Surrogate-model predictions

With ML-estimated r2SCAN+rVV10, we obtain for K(110) on Y2Si2O7(110) (thortveitite structure) (remark: this method failed a lab check: a work of adhesion's change between two substrates) a work of separation of 0.53 J/m².